Estimates, from a fitted model

compound | ML-estimated Poisson's ratio σ
Cs1.5Rb0.5PdSi2 is 0.31
Mn3SnTe4 is 0.30
ordered ZnSi$_{0.5}$Ge$_{0.5}$As$_2$ is 0.25
Sn$_2$SCl$_2$ is 0.27
TmPdGe is 0.30
Ti2AlC0.61N0.39 is 0.18
Hf$_{0.75}$Zr$_{0.25}$Ca$_{0.86}$N$_{0.1}$ is 0.27
RuIrRb$_4$O$_6$ is 0.31
NbIn$_3$O$_7$ is 0.31
Y2Ta2C3N (space group Fm-3m) is 0.21
TiC0.3267La0.0033N0.58 is 0.20
ZrI$_4$ is 0.25